Surrogate-model predictions

P63/mmc Ru(0001) on R-3m Ca2PI(0001) | surrogate r2SCAN+rVV10 (remark: this method failed a lab check: work of separation) | work per unit area to separate the interface into two free surfaces: 0.78 J/m2
cubic platinum (110)/cubic potassium chloride (110) | surrogate r2SCAN+rVV10 (remark: this method failed a lab check: work of separation) | work per unit area to separate the interface into two free surfaces: 0.64 J/m2
tetragonal chromium dioxide (100)/cubic ZrIr3 (111) | surrogate r2SCAN+rVV10 | work per unit area to separate the interface into two free surfaces: 2.22 J/m2
P4/mmm MnPt(110) on I-42d SiO2(100) | surrogate r2SCAN+rVV10 (remark: this method failed a lab check: work of separation) | work per unit area to separate the interface into two free surfaces: 1.87 J/m2
hexagonal zinc (0001)/cubic sodium iodide (100) | surrogate r2SCAN+rVV10 (remark: this method failed a lab check: work of separation) | work per unit area to separate the interface into two free surfaces: 0.33 J/m2
hexagonal molybdenum phosphide (10-10)/orthorhombic SrSi6N8 (100) | surrogate r2SCAN+rVV10 (remark: this method failed a lab check: work of separation) | work per unit area to separate the interface into two free surfaces: 1.39 J/m2
cubic trivanadium silicide (110)/hexagonal scandium diboride (10-11) | surrogate r2SCAN+rVV10 | work per unit area to separate the interface into two free surfaces: 3.85 J/m2
cubic palladium (110)/tetragonal copper aluminum diselenide (110) | surrogate r2SCAN+rVV10 (remark: this method failed a lab check: work of separation) | work per unit area to separate the interface into two free surfaces: 2.1 J/m2
Pm-3m ScRh3(110) on Im-3m K(110) | surrogate r2SCAN+rVV10 | work per unit area to separate the interface into two free surfaces: 1.28 J/m2
lead (111) on top of Ti-terminated Ti2GaC (0001) | surrogate r2SCAN+rVV10 (remark: this method has passed no lab check, and failed one on pairs that react) | reversible work per unit area to separate the interface into two free surfaces: 2.79 J/m2
cubic cobalt (100)/tetragonal NbPd3 (001) | surrogate r2SCAN+rVV10 | work per unit area to separate the interface into two free surfaces: 4.92 J/m2
I41md NbP(101) on Pmn21 Cu2MgSiS4(010) | surrogate r2SCAN+rVV10 (remark: this method failed a lab check: work of separation) | work per unit area to separate the interface into two free surfaces: 1.09 J/m2
I4/mmm In(110) on Fm-3m Na2Te(110) | surrogate r2SCAN+rVV10 (remark: this method failed a lab check: work of separation) | work per unit area to separate the interface into two free surfaces: 0.42 J/m2
P63/mmc Ta4AlC3(0001) on Fm-3m Ir(111) | surrogate r2SCAN+rVV10 | work per unit area to separate the interface into two free surfaces: 6.23 J/m2
I4/mcm Mo2B(001) on Fd-3m YNi2(100) | surrogate r2SCAN+rVV10 | work per unit area to separate the interface into two free surfaces: 4.3 J/m2
cubic silver (110)/monoclinic Bi2In4S9 (001) | surrogate r2SCAN+rVV10 (remark: this method failed a lab check: work of separation) | work per unit area to separate the interface into two free surfaces: 1.05 J/m2
cubic NiMnSb (110)/rhombohedral boron subphosphide (10-11) | surrogate r2SCAN+rVV10 (remark: this method failed a lab check: work of separation) | work per unit area to separate the interface into two free surfaces: 2.81 J/m2
cubic NdPdBi (100)/monoclinic Zn3Mo2O9 (10-2) | surrogate r2SCAN+rVV10 | work per unit area to separate the interface into two free surfaces: 1.19 J/m2
orthorhombic zirconium digermanide (021)/cubic copper (111) | surrogate r2SCAN+rVV10 | work per unit area to separate the interface into two free surfaces: 2.36 J/m2
Fe(110) on Ta2Si(101) (CuAl2 structure) | surrogate r2SCAN+rVV10 (remark: this method has passed no lab check, and failed one on pairs that react) | reversible work per unit area to separate the interface into two free surfaces: 4.56 J/m2
rhombohedral B13C2 (0001)/cubic TiIr3 (111) | surrogate r2SCAN+rVV10 | work per unit area to separate the interface into two free surfaces: 5.81 J/m2
trigonal Ti6O (10-10)/hexagonal titanium (0001) | surrogate r2SCAN+rVV10 | work per unit area to separate the interface into two free surfaces: 4.1 J/m2
orthorhombic CaTi2O4 (010)/orthorhombic molybdenum diphosphide (010) | surrogate r2SCAN+rVV10 | work per unit area to separate the interface into two free surfaces: 1.85 J/m2
cubic actinium (111)/cubic cobalt (100) | surrogate r2SCAN+rVV10 | work per unit area to separate the interface into two free surfaces: 2.91 J/m2